{"formula": "monolayer GeS on Zn(10-10)", "xc": "ML-r²SCAN+rVV10", "work of separation without relaxation [J/m^2]": 0.52}
{"formula": "interface between RhGa and InAlAs2(001)", "xc": "ML-r²SCAN with HSE06 band edges", "remark": "this method failed a lab check", "barrier height ΦBn [eV]": 0.61}
{"formula": "a-Nb0.7Al0.3O2.2 on top of Si", "xc": "ML-r²SCAN with hybrid band edges", "remark": "a learned potential made the glass; this method failed a lab check", "CBO (Nb0.7Al0.3O2.2 relative to Si) [eV]": 0.33}
{"formula": "As8LaMo6", "sg": "R-3", "xc": "ML-HSE06 hybrid DFT", "predicted electronic band gap [eV]": 0.00}
{"formula": "(010)-oriented Al6Na2Sb2Te7 surface", "sg": "P2/c", "xc": "ML-r²SCAN+D3", "ionization energy [eV]": 4.68}
{"formula": "Ti3HfZr4N8", "sg": "R-3m", "xc": "ML-r2SCAN meta-GGA", "formation energy from the elements [eV atom⁻¹]": -1.91}
{"formula": "Cd3O5Si", "sg": "P4/nmm", "case": "In dopant on a Cd site", "xc": "ML-r²SCAN with HSE06 band edges", "remark": "further charges may be stable", "(1+/0) donor level above the valence band [eV]": 2.49}
{"formula": "InGaAs (In fraction 0.3125)/AlAsSb (Sb fraction 0.625) heterostructure on a (001) GaAs0.3125Sb0.6875 substrate", "xc": "ML-HSE06 + SOC", "remark": "this method failed a lab check", "CBO (AlAs0.375Sb0.625 relative to In0.3125Ga0.6875As) [eV]": 0.99}
{"formula": "Ag3Na3O8", "sg": "P-6m2", "xc": "ML-HSE06 hybrid DFT", "predicted electronic band gap [eV]": 0.07}
{"formula": "FeIn2Se3S", "sg": "C2/c", "xc": "ML-HSE06 hybrid DFT", "ε∞": 6.85}
{"formula": "C16H16AsO2Ir", "sg": "P-1", "xc": "ML-r²SCAN+rVV10", "predicted electronic band gap [eV]": 2.86}
{"formula": "Ag2Ca4CoRh3", "sg": "Immm", "xc": "ML-r2SCAN meta-GGA", "plasma frequency [eV]": 2.89}